Surrogate-model predictions

wurtzite ZnO (P63mc), Cl in place of one O atom next to an extra, interstitial Cl atom by estimated HSE06 -> binding energy of the +2 complex -0.62 eV